Learned estimates of DFT results for known or invented materials (not simulated directly):

With ML-r2SCAN, we obtain for SrLaRh2N2 (space group P-4m2) a highest plasma frequency of 5.84 eV.
With ML-r2SCAN, we obtain for Mg3O2AuIn3 (space group No. 189) a highest plasma frequency of 5.38 eV.
Calculations on BaIrRhGa (space group No. 47) with ML-r2SCAN yield a highest plasma frequency of 5.11 eV.
With ML-r2SCAN, we obtain for ScVSi (space group No. 129) a highest plasma frequency of 3.79 eV.
With ML-r2SCAN, we obtain for V2Ni6Rh (space group C2/m) a highest plasma frequency of 3.18 eV.
With ML-r2SCAN, we obtain for Pd3Ag2Al (space group No. 65) a highest plasma frequency of 6.24 eV.
Calculations on In4Ag3Ge12Au21 (space group No. 189) with ML-r2SCAN yield a highest plasma frequency of 4.92 eV.
Calculations on ordered HfIn0.5Al1.5 (space group No. 166) with ML-r2SCAN yield a highest plasma frequency of 2.36 eV.
Calculations on MgRu2Hf10 (space group No. 63) with ML-r2SCAN yield a highest plasma frequency of 2.44 eV.
Calculations on SrAl6AgGe2B3 (space group No. 164) with ML-r2SCAN yield a highest plasma frequency of 4.80 eV.
Calculations on Zn3Pt2In3 (space group No. 189) with ML-r2SCAN yield a highest plasma frequency of 6.70 eV.
With ML-r2SCAN, we obtain for CaRuSi2 (space group P21/m) a highest plasma frequency of 4.24 eV.
Calculations on CsScTa2S6 (space group No. 75) with ML-r2SCAN yield a highest plasma frequency of 3.06 eV.
Calculations on Mg2CuAl9 (space group No. 123) with ML-r2SCAN yield a highest plasma frequency of 8.93 eV.
With ML-r2SCAN, we obtain for Y6Pd2Sc (space group No. 71) a highest plasma frequency of 1.69 eV.
Calculations on Ba2Ce2Zn6Pt5 (space group No. 15) with ML-r2SCAN yield a highest plasma frequency of 2.84 eV.
With ML-r2SCAN, we obtain for CaLa8Pt4 (space group C2/m) a highest plasma frequency of 2.11 eV.
Calculations on Zn4In3Ga4Pd3 (space group No. 75) with ML-r2SCAN yield a highest plasma frequency of 6.33 eV.
Calculations on V4InAlN2 (space group No. 187) with ML-r2SCAN yield a highest plasma frequency of 3.01 eV.
With ML-r2SCAN, we obtain for Sm2RhAl4Ge2 (space group I4/mmm) a highest plasma frequency of 3.69 eV.
With ML-r2SCAN, we obtain for Ca2Au2B2C (space group No. 12) a highest plasma frequency of 4.92 eV.
With ML-r2SCAN, we obtain for YbPdAl (space group Pnma) a highest plasma frequency of 3.62 eV.
Calculations on Zn5Au6Mo (space group No. 71) with ML-r2SCAN yield a highest plasma frequency of 5.47 eV.
With ML-r2SCAN+rVV10, we obtain for Sr8Te2Sb3 (space group Cmmm) a highest plasma frequency of 1.66 eV.